Crystal	Symmetry	System	Method	Lattice thermal conductivity κL for 100 nm grains [W/m·K]
Ag3(NO3)2	P-1, No. 2	300 K	ML-r²SCAN+rVV10	0.79